# Neural-network predictions for real and hypothetical materials

Q: What does ML-r2SCAN with HSE06 band edges give for Hf5Ga3 deposited on AlSb(001) (remark: this method failed a lab check)?
A: The electron barrier height is 0.96 eV.

Q: What does ML-r2SCAN with HSE06 band edges give for NbRh3 on In2AsP(001) (remark: this method failed a lab check)?
A: The electron barrier height is 0.06 eV.

Task: estimate the ML-r2SCAN with HSE06 band edges result for Ca5Au2 on Ge(110) (remark: this method failed a lab check).
Answer: electron barrier height 0.59 eV

Q: What does ML-r2SCAN with HSE06 band edges give for Ta2Ni deposited on AlAs(001) (remark: this method failed a lab check)?
A: The electron barrier height is 0.92 eV.